Estimates, from a fitted model

# ML-estimated formation enthalpy [eV/at.]; ML-estimated total thermal conductivity [W/(m K)]
TaV4Cd2PO16 is -2.4 2.1
Mg0.8Ni0.2O is -2.7 17
SrHN is -0.76 3.4
GdS2 is -2.0 2.1
CoCaF6 is -2.7 2.1
AgAsI4 is -0.19 0.35
Si3Pd5 is -0.65 21
FeNiPt is -0.19 65
PtBr4 (space group P2/c, No. 13) is -0.36 1.4
CsK2InRuBr10 is -1.3 0.48
FeAg4O3 is -0.57 1.8
LiTi3O (space group Cmcm, No. 63) is -1.2 14
Zn3In2Ga10As14 is -0.38 7.6
CeMo2O6 is -2.6 3.8
YbClSe (space group R-3m, No. 166) is -2.2 2.2
Na4Ti2NbCl17 is -1.8 0.67